Crystal  Space group  Method  Result
C12H14CuN4O4  Fdd2  ML-HSE  predicted Eg 3.86 eV
Cs2 F15 Fr6 K4 Rb3  Immm  ML-r²SCAN  κL (avg., isotopically pure, 300 K, r2SCAN-BTE) 0.67 W m⁻¹ K⁻¹